Ta₁₀HgPbSb₄ in R3m, no. 160 by ML-DFT (r2SCAN) => net magnetization 0.000 Bohr magnetons per atom
Ta₂Tl₂TeO₉ in C2/c, no. 15 by ML-r2SCAN+rVV10 => net magnetization 0.000 Bohr magnetons per atom